Estimated by a model fitted to DFT

Task: estimate the surrogate r2SCAN+rVV10 result for bcc W(100) with a tetragonal TiAl(110) overlayer.
Answer: separation work 4.74 J/m2